Estimates for ideal, clean interfaces

Fm-3m Ag(111) on P4/nmm NaMgAs(001) was studied in ML-estimated r2SCAN+rVV10 (remark: this method failed a lab check: work of separation), where its work of interfacial separation equals 0.64 J m-2.

Within ML-estimated r2SCAN+rVV10, P63/mmc Nd(0001) on Pnma Sr2Ge(001) (remark: this method failed a lab check: work of separation) is found to have a work of interfacial separation of 1.11 J m-2.

Within ML-estimated r2SCAN+rVV10, orthorhombic IrGe(011) with a face-centered cubic Pb(111) overlayer is found to have a work of interfacial separation of 1.63 J m-2.

Within ML-estimated r2SCAN+rVV10, orthorhombic ThSe2(101) with a chalcopyrite CuInTe2(110) overlayer is found to have a work of interfacial separation of 0.56 J m-2.

Within ML-estimated r2SCAN+rVV10, P213 PtAl(110) on Pnna GeAsSe(001) (remark: this method failed a lab check: work of separation) is found to have a work of interfacial separation of 0.95 J m-2.

Within ML-estimated r2SCAN+rVV10, Fm-3m PbF2(111) on C2221 Y3TaO7(110) is found to have a work of interfacial separation of 1.41 J m-2.

Within ML-estimated r2SCAN+rVV10, RuAl(110) on Ta-ended Ta2AlC(0001) (211 MAX structure) (remark: this method has passed no lab check, and failed one on pairs that react) is found to have a work of separation (WoS) of 5.25 J m-2.

Within ML-estimated r2SCAN+rVV10, cubic CoSi2(110) with a cubic HfN(100) overlayer is found to have a work of interfacial separation of 2.76 J m-2.

P42/mnm V8N(110) on F-43m GaSb(110) was studied in ML-estimated r2SCAN+rVV10 (remark: this method failed a lab check: work of separation), where its work of interfacial separation equals 2.78 J m-2.

cubic ZrO2(111) with an α-Ti2Se(110) overlayer was studied in ML-estimated r2SCAN+rVV10 (remark: this method failed a lab check: work of separation), where its work of interfacial separation equals 2.14 J m-2.

simple cubic Po(100) with a cubic LaZn(110) overlayer was studied in ML-estimated r2SCAN+rVV10, where its work of interfacial separation equals 1.6 J m-2.

fcc Cu(100) with a rhombohedral Ni3Se2(01-12) overlayer was studied in ML-estimated r2SCAN+rVV10, where its work of interfacial separation equals 1.52 J m-2.

the interface between Pt(111) and Mg-terminated MgB2(0001) was studied in ML-estimated r2SCAN+rVV10 (remark: this method has passed no lab check, and failed one on pairs that react), where its work of separation (WoS) equals 4.27 J m-2.

Within ML-estimated r2SCAN+rVV10, Pbam Y4C5(110) on Pnma BaSi2O5(100) (remark: this method failed a lab check: work of separation) is found to have a work of interfacial separation of 0.8 J m-2.

the interface between Li(110) and N-terminated Ta2N(11−21) was studied in ML-estimated r2SCAN+rVV10 (remark: this method has passed no lab check, and failed one on pairs that react), where its work of separation (WoS) equals 2.07 J m-2.

Within ML-estimated r2SCAN+rVV10, monoclinic Gd3BiO3(100) with an orthorhombic SrSnO3(001) overlayer is found to have a work of interfacial separation of 2.1 J m-2.

orthorhombic BaCl2(100) with a D8m W5Si3(100) overlayer was studied in ML-estimated r2SCAN+rVV10 (remark: this method failed a lab check: work of separation), where its work of interfacial separation equals 0.78 J m-2.

Within ML-estimated r2SCAN+rVV10, orthorhombic LiC(011) with a tetragonal Ta5Si3(110) overlayer (remark: this method failed a lab check: work of separation) is found to have a work of interfacial separation of 2.07 J m-2.

Pb(001) on CaTiO3(001) (orthorhombic perovskite structure) was studied in ML-estimated r2SCAN+rVV10 (remark: this method failed a lab check: a work of adhesion's change between two substrates), where its work of separation (WoS) equals 0.4 J m-2.

Within ML-estimated r2SCAN+rVV10, cubic CdS(110) with a trigonal CaMg2Bi2(0001) overlayer is found to have a work of interfacial separation of 0.87 J m-2.

Within ML-estimated r2SCAN+rVV10, cementite-type Cr3C(001) with a hexagonal ZrNi3(10-10) overlayer is found to have a work of interfacial separation of 4.89 J m-2.

cubic LaPb3(110) with a tetragonal Ta5Si3(110) overlayer was studied in ML-estimated r2SCAN+rVV10, where its work of interfacial separation equals 2.44 J m-2.

Within ML-estimated r2SCAN+rVV10, hexagonal YCu5(10-10) with an orthorhombic CoB(001) overlayer is found to have a work of interfacial separation of 3.85 J m-2.

Within ML-estimated r2SCAN+rVV10, hexagonal Pr(0001) with a TiAl3-type NbGa3(101) overlayer is found to have a work of interfacial separation of 2.82 J m-2.